ML-DFT-r2SCAN predicts that yttrium in tungsten at 600 K has a ΔG<sub>seg</sub> at grain boundaries of -1.9 eV.

ML-BEEF-vdW, on RPBE's structures predicts that the tetragonal TiAuAl<sub>2</sub>(111) surface in No. 123 has a ΔE<sub>ads</sub> of N* (DFT, BEEF-vdW) of -1.6 eV.

ML-r²SCAN+rVV10 with HSE06 band edges gives an orthorhombic NiSi(111) contact to cubic AlAs(110), coincidence cell 2 (remark: this method failed a lab check) an n-type barrier height of 1.0 eV.

ML-DFT-r2SCAN predicts that a dilute Ti dopant in Al has a heat of solution with respect to the pure elemental solute of -1.2 eV.

ML-DFT-r2SCAN predicts that amorphous Zn67In24Ga9 oxide (remark: a learned potential made the glass) has a DC dielectric constant of 13.

ML-DFT-r2SCAN predicts that monoclinic Pb<sub>2</sub>TaO<sub>2</sub>(SeO<sub>3</sub>)<sub>2</sub>Cl in No. 15 has an electron effective mass of 1.3 m0.

ML-r²SCAN+rVV10 with HSE06 band edges gives Cl on O's site in Bi6TeO12 in R-3 (in the growth that favours it most) (remark: further charges may be stable) a midgap formation energy of 2.0 eV.

ML-r²SCAN with hybrid band edges gives AlGaAs<sub>2</sub> covered by amorphous Er<sub>0.7</sub>Zn<sub>0.3</sub>O<sub>1.35</sub> (remark: a learned potential made the glass; this method failed a lab check; 4f levels left out) a conduction-band offset (insulator minus the semiconductor) of 0.5 eV.